# Estimates from a network trained on simulations (not simulated directly)

Within ML-HSE06, a missing nitrogen atom (v_N) in Zn3BN3 (P63/mmc, hexagonal) (remark: further charges may be stable) is found to have a transition level ε(+1/0) measured from the VBM of 1.8 eV.

Ni on Li's site in Li2CaGeO4 (I-42m) was studied in ML-r²SCAN with HSE06 band edges (remark: further charges may be stable), where its transition level ε(+1/0) measured from the VBM equals 3.7 eV.